A fitted model's guesses for known or invented materials (not simulated directly).

[ML-r²SCAN+rVV10 with HSE06 band edges] Cr(110)/LiF(110) interface: Schottky barrier Φn = 5.2 eV
[ML-DFT-HSE06] amorphous As51Ge10Te28Se11 (remark: a learned potential made the glass): estimated electronic band gap ignoring tail states = 1.6 eV